All results below come from a machine-learned surrogate that estimates what the named method would give; none is a calculation or measurement. Some random noise has been added.

[ML-predicted DFT-r2SCAN] The segregation energy (best interface site versus semiconductor bulk, negative values favour pile-up) for an interstitial Fe atom located at the Si(110)/V₃Pd boundary (remark: an idealized interface) is about -2.0 eV.
The ML-predicted DFT-r2SCAN number for the segregation energy per atom (most stable interface position minus a position inside the semiconductor) of Hf₃Si₂ on Si(001) with Mg on a host lattice site at the interface (remark: an idealized interface) is -2.55 eV.
When an interface between TiPdGe and SiGe(001) containing Mg substituting for Si (remark: an idealized interface) is treated with ML-predicted DFT-r2SCAN, the solute segregation energy (energy with the dopant at its preferred interface site less that with it in the semiconductor) is -1.6 eV.
Note that the ML-predicted DFT-r2SCAN dopant segregation energy for the Zr_i defect at the interface that Si(001) forms with Lu₅Si₃ (remark: an idealized interface) is -2.1 eV.
In this work, the segregation energy for Mg on the Ge sublattice at the buried interface of LaSi (FeB type)-covered Ge(001) (remark: an idealized interface) at the ML-predicted DFT-r2SCAN level is -2.0 eV.
In this work, the segregation energy (negative when the best interface site is more stable than a site inside the semiconductor) for one Ge atom in place of a host Si atom at the interface of Si(001) with an overlayer of a-Sc₀.₈Y₀.₂O₁.₅ (remark: an idealized interface; a learned potential made the glass) at the ML-predicted DFT-r2SCAN level is about -0.1 eV.
The table lists the ML-predicted DFT-r2SCAN segregation energy (negative when the best interface site is more stable than a site inside the semiconductor) for one In atom in place of a host Si atom at the Si(001) face beneath a layer of Zr₂Ag (relaxed from COD 1509570) (remark: an idealized interface) as -1.55 eV.
Density functional theory with ML-predicted DFT-r2SCAN puts the best-site segregation energy (interface minus semiconductor interior) for a single Pt interstitial at an interface site in the PdIn/Ge(001) stack (remark: an idealized interface) at -1.5 eV.
Within the ML-predicted DFT-r2SCAN approximation, the minimum segregation energy (interface minus semiconductor interior, at the most favourable site) for the Bi_Si substitutional defect located at the SiGe(110)/Zn boundary (remark: an idealized interface) takes the value -1.46 eV.
With the ML-predicted DFT-r2SCAN functional, the best-site segregation energy for Ni₂Ge on Si(110) with substitutional Se on the Si site at the interface (remark: an idealized interface) works out to -1.7 eV.
If you need the best-site segregation energy for the Zn_Si substitutional defect where Mo₃Si meets Si(111) (remark: an idealized interface), ML-predicted DFT-r2SCAN gives -1.6 eV.
Applied to Ni on SiGe(110) with substitutional P at the interface (remark: an idealized interface), ML-predicted DFT-r2SCAN gives the interface segregation energy (lowest-energy interface site minus semiconductor bulk site) as -1.1 eV.
For the In-on-Ge substitution at the interface that Ge(110) forms with Zr₅Si₃ (remark: an idealized interface), the interfacial dopant segregation energy expected from ML-predicted DFT-r2SCAN is -0.9 eV.
Note on a single Pd interstitial placed at the RhSi-on-Si(001) interface (remark: an idealized interface): segregation energy (final minus initial energy as the dopant leaves the semiconductor interior for the best interface site) with ML-predicted DFT-r2SCAN is about -1.75 eV.
Checked the ML-predicted DFT-r2SCAN segregation energy for N on a host lattice site located at the Si(110)/HfMo₂ boundary (remark: an idealized interface) and got -2.9 eV.
Using ML-predicted DFT-r2SCAN, we find that the segregation energy per dopant atom for the Co_i defect in the interfacial region of Yb₃Ge₅/Ge(001) (remark: an idealized interface) is -1.5 eV.
